Estimated by a model fitted to DFT

ML-r2SCAN+rVV10 predicts that a film of hexagonal strontium(10-10) on fcc copper(100) has an ideal work of separation of 1.88 J m⁻².
ML-r2SCAN+rVV10 predicts that a film of fcc aluminum(111) on tetragonal Sr4P2O(101) (remark: this method failed a lab check: work of separation) has an ideal work of separation of 1.07 J m⁻².
ML-r2SCAN+rVV10 gives Pmmn Cu3Sn(001) on I-4 Zr3Te(110) an ideal work of separation of 3.22 J m⁻².
ML-r2SCAN+rVV10 gives Fm-3m VH2(111) on R-3c LaAlO3(0001) (remark: this method failed a lab check: work of separation) an ideal work of separation of 0.81 J m⁻².
ML-r2SCAN+rVV10 predicts that a film of CaCu5-type ThIr5(0001) on hexagonal lanthanum bromide (10-10) (remark: this method failed a lab check: work of separation) has an ideal work of separation of 0.8 J m⁻².
ML-r2SCAN+rVV10 predicts that a film of monoclinic titanium trisulfide (001) on orthorhombic barium bromide (001) has an ideal work of separation of 0.27 J m⁻².
ML-r2SCAN+rVV10 predicts that a film of cubic tantalum nitride (100) on tetragonal PdHg(101) has an ideal work of separation of 2.06 J m⁻².
ML-r2SCAN+rVV10 gives a film of rhombohedral RbDyO2(10-11) on monoclinic lanthanum vanadate (010) an ideal work of separation of 1.14 J m⁻².
ML-r2SCAN+rVV10 predicts that a film of β-Ta2N(0001) on rutile iridium oxide (101) has an ideal work of separation of 6.13 J m⁻².
ML-r2SCAN+rVV10 predicts that a film of tetragonal titanium hydride (112) on rhombohedral RbSmSe2(10-14) (remark: this method failed a lab check: work of separation) has an ideal work of separation of 0.95 J m⁻².
ML-r2SCAN+rVV10 gives a film of tetragonal molybdenum disilicide (101) on η′-Cu6Sn5(001) an ideal work of separation of 2.37 J m⁻².
ML-r2SCAN+rVV10 predicts that a film of orthorhombic Ta5B6(010) on β′-NbRu(101) has an ideal work of separation of 6.02 J m⁻².
ML-r2SCAN+rVV10 gives a film of hexagonal tantalum disulfide (0001) on tetragonal BaCu2O2(001) (remark: this method failed a lab check: work of separation) an ideal work of separation of 1.09 J m⁻².
ML-r2SCAN+rVV10 predicts that a film of cubic iridium(110) on bcc vanadium(110) has an ideal work of separation of 6.66 J m⁻².
ML-r2SCAN+rVV10 gives a film of tetragonal cobalt distannide (100) on tetragonal Zr3Te(101) an ideal work of separation of 2.44 J m⁻².
ML-r2SCAN+rVV10 predicts that a film of fcc lead(100) on tetragonal zinc tin phosphide (110) (remark: this method failed a lab check: work of separation) has an ideal work of separation of 0.82 J m⁻².
ML-r2SCAN+rVV10 predicts that a film of cubic MgAg(111) on orthorhombic Nb2B3(111) has an ideal work of separation of 2.4 J m⁻².
ML-r2SCAN+rVV10 predicts that Pm-3n Nb3Ge(110) on Fm-3m PbS(110) (remark: this method failed a lab check: work of separation) has an ideal work of separation of 2.78 J m⁻².
ML-r2SCAN+rVV10 predicts that a film of hexagonal technetium(10-11) on orthorhombic zinc silicon nitride (010) (remark: this method failed a lab check: work of separation) has an ideal work of separation of 3.04 J m⁻².
ML-r2SCAN+rVV10 gives a film of tetragonal iron platinum (100) on trigonal Ni2In3(01-11) an ideal work of separation of 3 J m⁻².
ML-r2SCAN+rVV10 predicts that vanadium nitride (110) (rock salt structure) with a rhodium(001) overlayer (remark: this method has passed no lab check, and failed one on pairs that react) has an ideal work of separation of 4.1 J m⁻².
ML-r2SCAN+rVV10 gives Pm-3m LaMg(100) on Fm-3m Na2Se(110) (remark: this method failed a lab check: work of separation) an ideal work of separation of 0.7 J m⁻².
ML-r2SCAN+rVV10 predicts that a film of cubic rubidium bromide (110) on tetragonal magnesium silicon arsenide (110) has an ideal work of separation of 0.34 J m⁻².
ML-r2SCAN+rVV10 gives Mg-terminated potassium magnesium fluoride (001) (cubic perovskite structure) with a cerium(111) overlayer (remark: this method failed a lab check: a work of adhesion's change between two substrates) an ideal work of separation of 0.74 J m⁻².